Approximate values: calculated results with some random noise added.

For a system consisting of the Ti(B) alloy at 800 K, the approximate r2SCAN E_seg at the most stable site is about -1.11 eV.
Method: approximate r2SCAN; property: E_seg at the most stable site; structure: Al in Ru at 600 K; value: -0.61 eV.
In the approximate r2SCAN description of the Ni(Ga) alloy at 450 K, the E_seg at the most stable site is -0.26 eV.
We report the approximate r2SCAN E_seg at the most stable site for the Ti(As) alloy at 900 K as about -0.8 eV.
Going by approximate r2SCAN, the E_seg at the most stable site for Zn in hcp Co at 400 K should be -0.2 eV.
With the approximate r2SCAN functional, the E_seg at the most stable site for F in Cu at 450 K works out to -1.11 eV.
[approximate r2SCAN] The E_seg at the most stable site for Bi in Au at 750 K is about -0.75 eV.
Q: What is the approximate r2SCAN E_seg at the most stable site for the Ni(H) alloy at 550 K? A: -0.04 eV.
Checked the approximate r2SCAN E_seg at the most stable site for the Al(Mg) alloy at 850 K and got -0.70 eV.
Density functional theory with approximate r2SCAN puts the E_seg at the most stable site for the Ir(Rh) alloy at 800 K at about -0.07 eV.
Approximate r2SCAN predicts the E_seg at the most stable site for Cu in Pd at 750 K to be about 0.0 eV.
The approximate r2SCAN E_seg at the most stable site for the Ti(S) alloy at 600 K is about -0.64 eV.
The approximate r2SCAN number for the E_seg at the most stable site of the W(Ti) alloy at 800 K is 0.24 eV.
Modelling O in Ag at 850 K with approximate r2SCAN, one finds that the E_seg at the most stable site is -0.6 eV.
Evaluating the E_seg at the most stable site for the Ag(Ir) alloy at 550 K with approximate r2SCAN gives about -0.03 eV.
The approximate r2SCAN value of the E_seg at the most stable site for the Co(Zr) alloy at 450 K is -1.74 eV.
